Machine-learning estimates for possibly hypothetical materials:

Calculations on NiGaAlO4 (P4122) with ML-r²SCAN+U yield an average speed of sound of 5.0 km/s. Calculations on hexagonal Nd-Mn-Co-Cr compound NdMnCo₃Cr (P6/mmm) with ML-DFT (r2SCAN) yield an average speed of sound of 2.6 km/s. Calculations on Ca2MgAg3Al4 (P-4m2) with ML-DFT (r2SCAN) yield an average speed of sound of 2.5 km/s. With ML-DFT (r2SCAN), we obtain for rhombohedral Y-Sn compound Y₂Sn₇ (R3̄m) an average speed of sound of 2.1 km/s. With ML-DFT (r2SCAN), we obtain for Ti4BTe5 (C2/m) an average speed of sound of 2.8 km/s. Calculations on monoclinic CsAlP₄O₁₂ (C2/m) with ML-DFT (r2SCAN) yield an average speed of sound of 3.5 km/s. Calculations on La3W2N6 (I4/mmm) with ML-DFT (r2SCAN) yield an average speed of sound of 3.5 km/s. With ML-r²SCAN+U, we obtain for rhombohedral BeNiTi₂O₆ (beryllium nickel titanium oxide) (R3) an average speed of sound of 5.2 km/s. With ML-DFT (r2SCAN), we obtain for orthorhombic Hf₂Re₄Si₅ (hafnium rhenium silicide) (Ibam) an average speed of sound of 3.5 km/s. Calculations on monoclinic Na₂TlGaP₈O₂₄ (C2/c) with ML-DFT (r2SCAN) yield an average speed of sound of 3.2 km/s. Calculations on Th2SeO3 (C2/m) with ML-r²SCAN+rVV10 yield an average speed of sound of 2.6 km/s. Calculations on Y2Mn4Al3In6C7 (C2/m) with ML-DFT (r2SCAN) yield an average speed of sound of 3.5 km/s. Calculations on cubic NiSc₂O₄ (nickel scandium oxide) (Fd3̄m) with ML-r²SCAN+U yield an average speed of sound of 4.5 km/s. Calculations on orthorhombic Y-Pd compound YPd₂ (Imma) with ML-DFT (r2SCAN) yield an average speed of sound of 2.3 km/s. With ML-r²SCAN+rVV10, we obtain for TlIn19Ag14Se7S28 (C2) an average speed of sound of 1.8 km/s. Calculations on orthorhombic CuSi₂ (copper silicide) (Pmma) with ML-DFT (r2SCAN) yield an average speed of sound of 4.2 km/s.